# Approximate values from a learned model for real and hypothetical materials (not simulated directly)

According to ML-RPBE, the (10-17) surface plane of CoC (cobalt monocarbide) (space group R-3m) has an adsorption energy of Cl by RPBE of -0.87 eV.

At the ML-RPBE level, the (411) surface plane of body-centered cubic zinc metal shows an adsorption energy of N by RPBE of 1.29 eV.